Note: every value here is a machine-learned estimate of the named method's result; none was calculated or measured. Some random noise has been added.

Method: ML-predicted r2SCAN; property: work of separation; structure: Pb(111) in contact with Si-ended RuSi(111) (caesium chloride structure) across an interface containing O at an areal density of 13.7 nm^-2 (remark: not checked against measurements); value: 0.5 J/m².
Method: ML-predicted HSE06; property: defect-pair binding energy (all species neutral, positive for attraction); structure: a defect pair in Si with a substitutional S atom next to a single Li interstitial; value: about 0.3 eV.
In this work, the relaxed work of separation for VN(110) (rock salt structure) covered first with 1.7 atoms of B per square nanometre and then with Ga(010) (remark: not checked against measurements) at the ML-predicted r2SCAN level is 1.7 J/m2.
Applied to an extra Li atom between lattice sites as a nearest neighbour of interstitial Pt in SiGe, ML-predicted HSE06 gives the binding energy (separated minus paired, all defects neutral) as 1.3 eV.
For the interface between Ag(001) and WSi2(001) (molybdenum disilicide structure) containing 1.1e15 atoms/cm² of F (remark: this method has passed no lab check, and failed one on pairs that react), the relaxed work of separation at the ML-predicted r2SCAN+rVV10 level of theory is 0.7 J/m2.
We consider the Se-on-Ge substitution placed at the Er3Si5-on-Ge(001) interface (remark: an idealized interface), for which the ML-predicted r2SCAN best-site segregation energy (interface minus semiconductor interior) is about -3.6 eV.
For a defect pair in α-Al2O3 with a vacant O site next to interstitial Co, the ML-predicted HSE06 defect binding energy (pair and separate parts all uncharged, positive means bound) is 4.2 eV.
In this work, the work of separation (relaxed separated slabs minus the joined interface, per unit area, with the impurity on its preferred side) for an interface holding an amount of Mg equivalent to 0.57 ML between Au(111) and Ti-ended aluminium diboride-type TiB2(0001) (remark: this method has passed no lab check, and failed one on pairs that react) at the ML-predicted r2SCAN+rVV10 level is 3.26 J/m2.
For the binding energy (separated minus paired, all defects neutral) for the Cu_i defect next to interstitial Pt in germanium, the ML-predicted HSE06 value is about 0.93 eV.
For substitutional Hf on the Si site as a nearest neighbour of a substitutional In atom in silicon, the ML-predicted HSE06 pair binding strength (energy by which the neutral pair lies below its separate neutral constituents) is 1.19 eV.
For reference, the ML-predicted HSE06 binding energy for the nearest-neighbour configuration of the Al monovacancy and the As-on-O substitution in α-Al2O3 (remark: all defects neutral) is about 6.7 eV.
The ML-predicted HSE06 functional places the interstitial trapping energy (energy before capture minus energy after, neutral charge states throughout) for the Zr interstitial attached to a dopant-vacancy complex of composition C3V in germanium at 5.51 eV.
